# Values estimated by a neural network for possibly hypothetical materials (not simulated directly)

Task: estimate the ML-r2SCAN result for Zr2Sn2C [P-3m1].
Answer: negative ratio of transverse to axial strain 0.293

Q: What does ML-r2SCAN give for Co3 Ir2 Ti3 [P-62m, hexagonal]?
A: The negative ratio of transverse to axial strain is 0.310.